{"formula": "RbLaS₂", "sg": "#166", "case": "(101̄7) slab", "xc": "ML-r2SCAN+rVV10", "surface formation energy [J m-2]": 0.54}